Surrogate-model predictions

surrogate r²SCAN+rVV10 gives R-3m Y2C(10-14) on Pm-3m YbHg(111) a work of separation of 1.73 J m-2. surrogate r²SCAN+rVV10 gives orthorhombic NiSb2 (101) on a cubic TbZn (100) substrate a work of separation of 2.59 J m-2.